Q: What does ML-r2SCAN+rVV10 give for non-crystalline Si0.92Al0.08O0.59N0.92 (remark: a learned potential made the glass)?
A: The mass density (ρ) is 2.9 g/cm^3.

Task: estimate the ML-DFT-r2SCAN result for Hf3Au2Al7 [R-3m, no. 166].
Answer: free-carrier plasma frequency 3.2 eV

Q: What does ML-DFT-HSE06 give for Zn2Ga2SeS4 [P-3m1, no. 164]?
A: The high-frequency dielectric constant is 5.6.

Task: estimate the ML-HSE06+SOC result for In0.75Al0.25As0.8125P0.1875/Al0.5Ga0.5As on GaP(001) (remark: this method failed a lab check).
Answer: valence band offset Ev(In0.75Al0.25As0.8125P0.1875) − Ev(Al0.5Ga0.5As) 0.3 eV

Q: What does an ML model of the study of adsorption in HSE06 (starting from r2SCAN's structures) give for the (001) surface plane of Th2Zn4Cu5Pt4Au [P2/m, no. 10]?
A: The HSE06-calculated sulfur adsorption energy ΔE_S is -1.8 eV.

Task: estimate the ML-r2SCAN+rVV10 with HSE06 band edges result for the InS(100)/CuGaS2(101) heterojunction.
Answer: valence band offset Ev(InS) − Ev(CuGaS2) -1.2 eV

Q: What does ML-DFT-r2SCAN give for the (10-11) surface of Li4ScGe [P-3m1]?
A: The work function Φ is 2.7 eV.

Q: What does ML-DFT-r2SCAN give for crystalline MoNbC2 on amorphous SiO2 (remark: a learned potential made the glass)?
A: The work of separation W_sep without relaxation is 0.6 J/m².

Task: estimate the ML model of the study of adsorption in HSE06 (starting from r2SCAN's structures) result for the (10-14) surface plane of Ti3C2Ni [P-3m1, no. 164].
Answer: HSE06-calculated hydrogen adsorption energy ΔE_H -1.1 eV

Q: What does ML-r2SCAN+rVV10 give for Ir(111) deposited on Al2SiO5(001) (andalusite type) (remark: this method failed a lab check)?
A: The W_sep is 1.0 J/m².

Task: estimate the ML-r2SCAN+U result for KIrMo2O8 [C2/m].
Answer: predicted energy gap 1.7 eV

Q: What does ML-r2SCAN with HSE06 band edges give for a sulfur self-interstitial (S_i) in zincblende magnesium monosulfide (remark: further charges may be stable)?
A: The (+/0) defect level above the top of the valence band is 0.8 eV.